Machine-learning estimates for possibly hypothetical materials.

ML-r2SCAN meta-GGA predicts that Mo–Si–B glass (32 at.% Mo, 5 at.% Si and 63 at.% B) (remark: a learned potential made the glass) has a formation energy relative to the pure elements of -0.08 eV atom⁻¹. ML-r2SCAN meta-GGA predicts that Zr–In–B glass (73 at.% Zr, 10 at.% In and 17 at.% B) (remark: a learned potential made the glass) has a formation energy relative to the pure elements of -0.13 eV atom⁻¹. ML-r2SCAN meta-GGA predicts that Fe–Si–B–P glass (65 at.% Fe, 7 at.% Si, 8 at.% B and 20 at.% P) (remark: a learned potential made the glass) has a formation energy relative to the pure elements of -0.12 eV atom⁻¹. ML-r²SCAN+rVV10 predicts that Si₀.₆₆₇N₀.₃₃₃:H glass (37 at.% H, density 1.956 g/cm³) (remark: a learned potential made the glass) has a formation energy relative to the pure elements of -0.32 eV atom⁻¹.